Estimated by a model fitted to DFT

Crystal; Theory; Remark; Work per unit area to separate the interface into two free surfaces [J/m2]
cubic V3Ge(110) on cubic TiC(100); ML-estimated r2SCAN+rVV10; -; 3.9
orthorhombic TiB(001) on cubic ZnGa2O4(100); ML-estimated r2SCAN+rVV10; this method failed a lab check: work of separation; 4.61
orthorhombic OsP2(001) on cubic MgAl2O4(111); ML-estimated r2SCAN+rVV10; -; 2
monoclinic Nb6C5(11-1) on cubic TaN(100); ML-estimated r2SCAN+rVV10; -; 3.43